Surrogate-model predictions

| crystal | symmetry | method | formation energy [eV per atom] |
|---|---|---|---|
| VCr4Ir5 | P4/mmm | ML-r2SCAN | -0.3 |